{"compound": "PtGe2 on α-Ga2O3(0001)", "method": "ML-r2SCAN with HSE06 band edges", "remark": "this method failed a lab check", "electron barrier height [eV]": 1.4}
{"compound": "GaP(001)/ScRu interface", "method": "ML-r2SCAN with HSE06 band edges", "remark": "this method failed a lab check", "electron barrier height [eV]": 0.9}
{"compound": "Cd2SeTe(110)/ScGa interface", "method": "ML-r2SCAN with HSE06 band edges", "remark": "this method failed a lab check", "electron barrier height [eV]": -0.4}
{"compound": "AuCu3 on F-terminated diamond(001)", "method": "ML-r2SCAN with HSE06 band edges", "remark": "this method failed a lab check", "electron barrier height [eV]": 1.5}
{"compound": "PtSn on CdTe(001)", "method": "ML-r2SCAN with HSE06 band edges", "remark": "this method failed a lab check", "electron barrier height [eV]": 0.4}
{"compound": "Hf2Au on 6H-SiC(000-1)", "method": "ML-r2SCAN with HSE06 band edges", "remark": "this method failed a lab check", "electron barrier height [eV]": 0.8}
{"compound": "H-terminated diamond(001)/Sc3CoC4 interface", "method": "ML-r2SCAN with HSE06 band edges", "remark": "this method failed a lab check", "electron barrier height [eV]": 4.6}
{"compound": "NiB on GaN(000-1)", "method": "ML-r2SCAN with HSE06 band edges", "remark": "this method failed a lab check", "electron barrier height [eV]": 0.5}
{"compound": "CdZnTe2(001)/WB interface", "method": "ML-r2SCAN with HSE06 band edges", "remark": "this method failed a lab check", "electron barrier height [eV]": 0.8}
{"compound": "LaPb3 on 6H-SiC(000-1)", "method": "ML-r2SCAN with HSE06 band edges", "remark": "this method failed a lab check", "electron barrier height [eV]": 2.2}
{"compound": "ZrOs2 on α-Ga2O3(0001)", "method": "ML-r2SCAN with HSE06 band edges", "remark": "this method failed a lab check", "electron barrier height [eV]": 0.3}
{"compound": "ZnO(000-1)/Yb3Ge5 interface", "method": "ML-r2SCAN with HSE06 band edges", "remark": "this method failed a lab check", "electron barrier height [eV]": 0.0}
{"compound": "6H-SiC(0001)/Ni3B interface", "method": "ML-r2SCAN with HSE06 band edges", "remark": "this method failed a lab check", "electron barrier height [eV]": 1.2}
{"compound": "ZnO(10-10)/Ir interface", "method": "ML-r2SCAN with HSE06 band edges", "remark": "this method failed a lab check", "electron barrier height [eV]": 0.4}
{"compound": "AlN(000-1)/CuSe2 interface", "method": "ML-r2SCAN with HSE06 band edges", "remark": "this method failed a lab check", "electron barrier height [eV]": 3.9}
{"compound": "Ge(111)/LaGe interface", "method": "ML-r2SCAN with HSE06 band edges", "remark": "this method failed a lab check", "electron barrier height [eV]": 0.5}